Neural-network predictions for possibly hypothetical materials (not first-principles results).

Cd2GeAs4 in Pnma, interstitial H by an ML model of the study of a defect (r2SCAN, against HSE06's band edges) (remark: further charges may be stable) => ΔE_f of the defect at midgap under optimal growth conditions for its formation 1.42 eV
CaPtH6 in F-43m by ML-r2SCAN meta-GGA => ion-clamped dielectric constant 3.98
amorphous Ga77Nb23 by ML-r2SCAN meta-GGA (remark: a learned potential made the glass) => mass density (ρ) 7.00 g/cm³
BaxPb1−xSnO3 (x = 0.5)/AgTaO3 heterojunction on KNbO3(001) by an ML model of a dielectric-dependent hybrid+SOC (remark: this method failed a lab check) => conduction-band offset (AgTaO3 minus Ba0.5Pb0.5SnO3) 0.39 eV
Li3MnAl2NbO7 in Pc by ML-r2SCAN meta-GGA => shear modulus 88 GPa
KNaPtTe2 in Cmc21 by ML-r2SCAN+rVV10 => predicted bandgap 0.90 eV
Co2ErO4Cl in P4/mmm, no. 123, cobalt on the erbium site by ML-r2SCAN with HSE06 band edges (remark: further charges may be stable; 4f levels left out) => E(0/1+) - E_VBM 0.64 eV
BaS in Fm-3m, Ba monovacancy (V(Ba)), optimal growth conditions for forming the defect by ML-r2SCAN+rVV10 with HSE06 band edges (remark: further charges may be stable) => formation energy (E_F = E_g/2) 1.74 eV
crystalline Hf3AlC4/ZrO2 by ML-r2SCAN meta-GGA (remark: a learned potential made the glass) => unrelaxed W_sep 3.82 J m-2
Co13Ir2 in C2/m by ML-DFT (PBEsol) => electron-phonon resistivity at 300 K 12.1 μΩ cm
(001)-oriented Ti4TaMn5 surface in Pnma by ML-r2SCAN meta-GGA => E_vac − E_F 4.10 eV
AlAs1−xPx (x = 0.25)/InxAl1−xP (x = 0.5) heterojunction on GaAs(001) by ML-HSE06+SOC (remark: this method failed a lab check) => valence-band offset (AlAs0.75P0.25 minus In0.5Al0.5P) 0.13 eV
Fr2LiPS4 in Fddd by ML-r2SCAN+rVV10 => effective mass of electrons 0.85 m0
CsSc(RuO3)2 in Pnma, (101) surface by ML-r2SCAN+rVV10 => VBM depth below vacuum 3.16 eV
BaCuTe2 in P21/c by ML-HSE06 hybrid DFT => predicted bandgap 0.64 eV
melt-quenched amorphous Hf0.51Nb0.49O0.9N0.9 by ML-r2SCAN+rVV10 (remark: a learned potential made the glass) => formation energy E_f -2.34 eV per atom